Estimated by a model fitted to DFT

monoclinic hafnium dioxide, Cr_{i}-Na_{Hf} complex by ML-hybrid DFT (HSE06) (remark: shallow levels aren't counted) → double acceptor level (-1/-2) above E_v 3.69 eV
bixbyite indium sesquioxide (Ia-3, #206), Si_{O}-N_{O} complex by ML-estimated hybrid DFT (HSE06) (remark: shallow levels aren't counted) → transition level (+3/+1) above E_v 2.32 eV
alpha-aluminium oxide (R-3c, #167), Na_{Al}-Be_{Al} complex by ML-hybrid DFT (HSE06) (remark: shallow levels aren't counted) → double donor level (+2/+1) above E_v 0.3 eV